Machine-learning estimates, not calculations

ML-estimated DFT-r2SCAN run on CaF2 (Fm-3m), Hf migration by the interstitial mechanism, fluorite-type, charge +4 finished: migration barrier = 2.97 eV